Surrogate-model predictions for real and hypothetical materials (not first-principles results):

With ML-HSE06+SOC, we obtain for In0.3125Ga0.6875As0.75P0.25/In0.5Al0.5As0.25P0.75 on In0.0625Al0.9375Sb(001) (remark: this method failed a lab check) a conduction-band edge of In0.5Al0.5As0.25P0.75 above that of In0.3125Ga0.6875As0.75P0.25 of 0.64 eV. With an ML model of a dielectric-dependent hybrid+SOC, we obtain for an AgNbO3/LaAlxIn1−xO3 (x = 0.5) heterostructure, pseudomorphic on LaScO3(001) (remark: this method failed a lab check) a valence-band edge of AgNbO3 above that of LaAl0.5In0.5O3 of 0.92 eV. Calculations on a (102) slab of triclinic BaTa3O8 (P-1) (from the bulk band edges) with ML-HSE06 yield an ionisation energy of 3.70 eV. Calculations on an Al0.0625Ga0.9375As0.1875Sb0.8125/Al0.3125Ga0.6875As0.25Sb0.75 heterostructure, pseudomorphic on InP(110) with ML-HSE06+SOC (remark: this method failed a lab check) yield a conduction-band edge of Al0.3125Ga0.6875As0.25Sb0.75 above that of Al0.0625Ga0.9375As0.1875Sb0.8125 of 0.09 eV. With an ML model of the study of a defect (r²SCAN+rVV10, against HSE06's band edges), we obtain for the point defect H_i in rhombohedral CsPd2S3 (R-3m) (remark: further charges may be stable) an E_f(defect) at E_F = (E_V + E_C)/2 for the most favorable chemical potentials of 1.24 eV. Calculations on the neutral point defect V_Pd in cubic MgPd3 (Pm-3m) (Pd-rich) with ML-r2SCAN yield an E_f of 1.14 eV. Calculations on a film of ZrAl3 on GaP(100) with ML-r2SCAN yield a specific interfacial energy of 0.83 J m-2. With ML-r²SCAN+rVV10 with HSE06 band edges, we obtain for the Li2O(111) (Fm-3m)/MoS2(0001) (R3m) heterointerface a valence-band edge of Li2O above that of MoS2 of -0.04 eV. Calculations on hexagonal Y3OsSe2 (P63/mmc) with ML-LDA yield a heat of formation of -1.29 eV atom⁻¹. Calculations on Y and N on each other's sites in Lu5YN4 (P-3m1) (charge: 0) with ML-r2SCAN yield an E_f (close antisite pair) of 7.54 eV. Calculations on the neutral point defect V_Fe in cubic Y2FeSi (Fm-3m) (Fe-rich) with ML-r2SCAN yield an E_f of -0.14 eV. Calculations on a GaAs1−xPx (x = 0.3125)/ZnxMg1−xS (x = 0.6875) heterostructure, pseudomorphic on Zn0.5Mg0.5S(110) with ML-HSE06+SOC (remark: this method failed a lab check) yield a valence-band edge of GaAs0.6875P0.3125 above that of Zn0.6875Mg0.3125S of 1.87 eV. Calculations on monoclinic CuFe3O(PO4)3 (P21/m) with ML-r²SCAN+U yield a hole effective mass of 7.7 mₑ. With ML-r2SCAN, we obtain for cubic CsSc2Ta2In3Se3O6 (Fm-3m) a heat of formation of -2.17 eV atom⁻¹. Calculations on trigonal IrPu5Cl12 (P-3m1) with ML-r²SCAN+U+rVV10 yield a shear modulus μ of 12.2 GPa. Calculations on a film of Ta4AlC3(0001) (P63/mmc) on PtSi(011) (Pnma), lattice match 3 with ML-r²SCAN+rVV10 (remark: this method failed a lab check) yield a work of separation of 3.69 J m-2. With ML-r²SCAN+rVV10 with HSE06 band edges, we obtain for Y(10-10)/single-layer ZrS2 (remark: this method failed a lab check) an n-SBH of 0.51 eV. With ML-r2SCAN, we obtain for orthorhombic SrPtO3 (Pbca) a conduction-band effective mass of 3.6 mₑ. Calculations on amorphous Ta72Al23B5 oxide with ML-r²SCAN with HSE06's shift (remark: a learned potential made the glass; this method failed a lab check) yield an estimated Tauc gap of 4.77 eV. With ML-r2SCAN, we obtain for a film of Ti3Pt5 on Ga2AsSb(110) a specific interfacial energy of 0.70 J m-2. With an ML model of a dielectric-dependent hybrid+SOC, we obtain for a LaxBi1−xScO3 (x = 0.5)/LaGaxIn1−xO3 (x = 0.75) heterostructure, pseudomorphic on SrTiO3(001) (remark: this method failed a lab check) a valence-band edge of La0.5Bi0.5ScO3 above that of LaGa0.75In0.25O3 of 1.04 eV. Calculations on two-layer MgBr2 (bulk space group 164) with ML-r²SCAN+rVV10 (remark: this method failed a lab check) yield a work of separation of 0.175 J m-2. Calculations on the neutral point defect V_Zn in orthorhombic CaZnOS (calcium zinc oxysulfide) (Cmcm) (Zn-rich) with ML-r2SCAN yield an E_f of 3.91 eV. With ML-r2SCAN, we obtain for a (103) slab of tetragonal LaCo2B2 (I4/mmm) a γ_surf of 1.86 J m-2. With ML-HSE06, we obtain for monoclinic Cu2BeSnTeS3 (Pc) an estimated E_gap of 1.15 eV. With ML-r²SCAN+rVV10 with HSE06 band edges, we obtain for the LaGa2(0001) (P6/mmm)/Cs2TeBr6(111) (Fm-3m) interface (remark: this method failed a lab check) an n-SBH of 0.22 eV. With an ML model of a dielectric-dependent hybrid+SOC, we obtain for a β-(AlxGa1−x)2O3 (x = 0.75)/β-(InxGa1−x)2O3 (x = 0.125) heterostructure, pseudomorphic on β-Ga2O3(010) (remark: this method failed a lab check) a conduction-band edge of β-In0.25Ga1.75O3 above that of β-Al1.5Ga0.5O3 of -1.69 eV. With ML-RPBE, we obtain for a (107) slab of orthorhombic Er2Co2Sn (Immm) a γ_surf of 1.07 J m-2. Calculations on In0.3125Ga0.6875As0.75Sb0.25/Al0.125Ga0.875As on In0.8125Al0.1875As(001) with ML-HSE06+SOC (remark: this method failed a lab check) yield a valence-band edge of In0.3125Ga0.6875As0.75Sb0.25 above that of Al0.125Ga0.875As of 0.10 eV. With ML-HSE06+SOC, we obtain for an AlxGa1−xSb (x = 0.125)/In0.25Ga0.75As0.4375Sb0.5625 heterostructure, pseudomorphic on GaSb(110) (remark: this method failed a lab check) a valence-band edge of Al0.125Ga0.875Sb above that of In0.25Ga0.75As0.4375Sb0.5625 of 0.12 eV. Calculations on a (010) slab of orthorhombic CrTcB (Fddd) with ML-r2SCAN yield a vacuum work function of 4.55 eV. With ML-r2SCAN, we obtain for a (010) slab of triclinic GeSb7As4Au4 (P1) a ΔE_H2O* (r2SCAN) of -0.37 eV.